ZnFePd (P4/mmm); ML-DFT-r2SCAN; cohesive energy 3.59 eV/atom
SrMnAgP (No. 129); ML-DFT-r2SCAN; cohesive energy 3.51 eV/atom